Subject: Sn0.9Ge0.1O2 ML-estimated band gap
Hi, the value is 4.6 eV.